{"compound": "praseodymium oxysulfide (Pr2O2S)", "space_group": "P-3m1", "system": "(0001) surface", "method": "ML-DFT (r2SCAN)", "tensile surface stress averaged over directions [N/m]": 3.6}
{"compound": "thallium borohydride (TlBH4)", "space_group": "Pnma", "system": "(101) surface", "method": "ML-DFT (r2SCAN)", "tensile surface stress averaged over directions [N/m]": 0.2}
{"compound": "BScO3", "space_group": "C2/c", "system": "(111) surface", "method": "ML-DFT (r2SCAN)", "tensile surface stress averaged over directions [N/m]": 1.0}
{"compound": "Ni2As", "space_group": "P4/nmm", "system": "(112) surface", "method": "ML-DFT (r2SCAN)", "tensile surface stress averaged over directions [N/m]": 2.6}